Properties predicted by machine learning for real and hypothetical materials (not calculations):

amorphous Si<sub>42</sub>Sb<sub>3</sub>Te<sub>47</sub>Se<sub>8</sub> / an ML model of a learned potential / mass density 4.06 g/cc
amorphous Te<sub>15</sub>Se<sub>85</sub> / ML-r²SCAN+D3 (remark: a learned potential made the glass) / ΔE<sub>f</sub> 0.09 eV per atom
MgAl<sub>2</sub>SbAsSe<sub>4</sub> (space group Pbcm) / ML-DFT-HSE06 / predicted E<sub>g</sub> 2.01 eV
Mo<sub>3</sub>Zn<sub>3</sub>C (space group Fd-3m) / ML-DFT-r2SCAN / bulk modulus 223 GPa
CaLa in contact with a-HfO<sub>2</sub> / ML-DFT-r2SCAN (remark: a learned potential made the glass; this method failed a lab check) / metal gate effective work function 3.24 eV
amorphous Si<sub>0.87</sub>B<sub>0.13</sub>O<sub>0.774</sub>N<sub>0.774</sub> / ML-r²SCAN+rVV10 (remark: a learned potential made the glass) / mass density 2.61 g/cc
Ba2NbN3 (space group R-3m) / ML-DFT-r2SCAN / static relative permittivity 20.9
Pnma ZrPtGe(100) on Pm-3m RbGeI3(110) / ML-r²SCAN+rVV10 with HSE06 band edges (remark: this method failed a lab check) / n-type Schottky barrier 0.59 eV
monolayer SnS2 on Ta2Se / ML-r²SCAN+rVV10 with HSE06 band edges (remark: this method failed a lab check) / n-type Schottky barrier 0.20 eV
CuZnF4 (space group P3), (01-11) surface, from the bulk band edges / ML-DFT-HSE06 / E<sub>vac</sub> − E<sub>VBM</sub> 9.57 eV
Li<sub>2</sub>FeCrO<sub>4</sub> (space group P2<sub>1</sub>/c), (1 0 0) facet, from the bulk band edges / ML-DFT-HSE06 / E<sub>vac</sub> − E<sub>VBM</sub> 5.41 eV
amorphous 82.1SiO<sub>2</sub>–15.4MgO–2.6Ta<sub>2</sub>O<sub>5</sub> (mol%) / an ML model of a learned potential / mass density 2.55 g/cc
4H SiC(0001)B on P-3m1 TiSe2(0001) / ML-r²SCAN+rVV10 (remark: this method failed a lab check) / W<sub>sep</sub> 0.88 J/m2
Mg<sub>3</sub>BeSe<sub>4</sub> (space group I-42m) / ML-r²SCAN+rVV10 / predicted E<sub>g</sub> 3.46 eV
amorphous 58.4B<sub>2</sub>O<sub>3</sub>–18.6Al<sub>2</sub>O<sub>3</sub>–23CaO (mol%) / ML-r²SCAN+rVV10 (remark: a learned potential made the glass) / energy of formation -2.80 eV per atom
Mg<sub>2</sub>RuIrSi<sub>2</sub> (space group P-4m2) / ML-DFT-r2SCAN / ΔH<sub>f</sub> -0.60 eV per atom